These calculated values have been blurred a little, so none is exact

HfZrO4 in Pc, C on O's site next to N on O's site, an ordered alloy by approximate hybrid DFT (HSE06) (remark: a level of C_O–N_O may be missing) => charge-state transition level (3+/+) referenced to the VBM 2.99 eV
zincblende BN, (Va_B–Mg_B) defect complex by approximate hybrid DFT (HSE06) (remark: Mg_B–v_B can rearrange into a lower defect) => charge-state transition level (2-/3-) referenced to the VBM 2.83 eV